According to ML-r²SCAN+rVV10 with HSE06 band edges, orthorhombic InSbS₃(001)/trigonal GeO₂(101̄0) has a VBO (film − the substrate) of 2.6 eV.
At the ML-r²SCAN+rVV10 with HSE06 band edges level, tetragonal SnO(001)/rhombohedral ZnSnF₆(011̄2) shows a VBO (film − the substrate) of 6.2 eV.